# Predictions of a model fitted to DFT for known or invented materials (not calculations)

We ran ML-GGA-PBEsol on a neutral vacant Zn site in LaMgZn₄ [P6/mmm, #191] (Zn-rich) and found that its E_form is 1.06 eV.
We ran ML-r²SCAN on a neutral N vacancy in Zr5Hf3N8 [R-3m] (N-rich) and found that its E_form is 3.26 eV.
We ran ML-r2SCAN+rVV10 on a neutral vacant Se site in ordered Cd₀.₇₅Zn₀.₂₅Se [I4̄2m, #121] (Se-rich) and found that its E_form is 2.95 eV.
When a neutral vacant O site in BeNiAs₂O₄ [Pm, #6] (O-rich) is calculated with ML-r²SCAN, the E_form is 3.92 eV.
We ran ML-r²SCAN on a neutral O vacancy in InTaO4 [I41md] (O-rich) and found that its E_form is 4.74 eV.
When a neutral Te vacancy in MgHg3Te4 [P-4m2] (Te-rich) is calculated with ML-r2SCAN+rVV10, the E_form is 1.67 eV.
When a neutral vacant Te site in Cu₃Be₂B₃Te₈ [Pc, #7] (Te-rich) is calculated with ML-r2SCAN+rVV10, the E_form is 2.89 eV.
When a neutral vacant Co site in ThCo₂Ni₃ [Cmmm, #65] (Co-rich) is calculated with ML-r²SCAN, the E_form is 1.16 eV.
When a neutral vacant Mo site in Mo₃Ga₂ [Pnma, #62] (Mo-rich) is calculated with ML-r²SCAN, the E_form is 1.06 eV.
We ran ML-r²SCAN on a neutral vacant Rh site in RhHf₆Te₈ [R3̄, #148] (Rh-rich) and found that its E_form is 1.10 eV.
We ran ML-r²SCAN on a neutral vacant O site in Na₉ScMo₆O₂₄ [R3̄, #148] (O-rich) and found that its E_form is 4.77 eV.
When a neutral vacant In site in ordered In₀.₅Al₀.₅Te [I4/mcm, #140] (In-rich) is calculated with ML-r²SCAN, the E_form is 0.37 eV.
When a neutral Sr vacancy in Sr16Al8Ga8Te5S35 [P2] (Sr-rich) is calculated with ML-r2SCAN+rVV10, the E_form is 5.76 eV.
When a neutral V vacancy in TiV14ReMo7 [P212121] (V-rich) is calculated with ML-r²SCAN, the E_form is 2.64 eV.
When a neutral vacant Zr site in Zr₅Ag₆ [Cmmm, #65] (Zr-rich) is calculated with ML-r²SCAN, the E_form is 2.04 eV.
We ran ML-r²SCAN on a neutral Ge vacancy in Y4GeSi3 [Pmm2] (Ge-rich) and found that its E_form is 2.73 eV.
When a neutral vacant Au site in Zr₆Au₅In [Immm, #71] (Au-rich) is calculated with ML-r²SCAN, the E_form is 2.19 eV.
We ran ML-r²SCAN on a neutral vacant Ac site in Cs₁₁Ac₁₃N₂S₂₃ [Pm, #6] (Ac-rich) and found that its E_form is 4.19 eV.
When a neutral In vacancy in YCu9In2 [R-3m] (In-rich) is calculated with ML-r²SCAN, the E_form is 1.52 eV.
We ran ML-r²SCAN on a neutral Rh vacancy in PdPtRhSn [F-43m] (Rh-rich) and found that its E_form is 0.25 eV.
We ran ML-r2SCAN+rVV10 on a neutral vacant Se site in Nb₃VSe₆ [P6₃22, #182] (Se-rich) and found that its E_form is 3.93 eV.
When a neutral vacant N site in Ba₂RuZnN [P4/mmm, #123] (N-rich) is calculated with ML-r²SCAN, the E_form is 3.14 eV.
When a neutral vacant C site in Sc₆Nb₃C₈ [P1, #1] (C-rich) is calculated with ML-r²SCAN, the E_form is 0.45 eV.
When a neutral vacant Rh site in La₂V₂Cr₂RuRh₃ [P4̄m2, #115] (Rh-rich) is calculated with ML-r²SCAN, the E_form is 2.20 eV.